Predictions of a model fitted to DFT for known or invented materials (not first-principles results).

AcBiS3 in Pnma, bismuth–actinium anti-site defect pair, charge: 0 by ML-r2SCAN -> total energy change on exchanging the positions of two nearby atoms 0.7 eV
Be0.9Lu0.1O0.64N0.27/InGaSb2 by ML-r2SCAN with hybrid band edges (remark: a learned potential made the glass; this method failed a lab check) -> conduction band offset (barrier for electrons) 3.6 eV
bcc vanadium(110)/rhombohedral LaCuO2(11-20), lattice match 3 by ML-r2SCAN+rVV10 with HSE06 band edges (remark: this method failed a lab check) -> barrier height Φ_Bn 1.0 eV
hexagonal chromium aluminum carbide (0001)/cubic gallium nitride (100) by ML-r2SCAN+rVV10 with HSE06 band edges (remark: this method failed a lab check) -> barrier height Φ_Bn 1.0 eV